At the ML-r2SCAN level, Hf2Ti3Mn3In6 (Immm) shows an ε2^inter(1.25 eV) of 30.